GaAs0.25Sb0.75/In0.5Al0.25Ga0.25As0.9375Sb0.0625 on InP(001) was studied in ML-HSE06 with spin–orbit coupling (remark: this method failed a lab check), where its hole barrier from GaAs0.25Sb0.75 into In0.5Al0.25Ga0.25As0.9375Sb0.0625 equals 0.68 eV.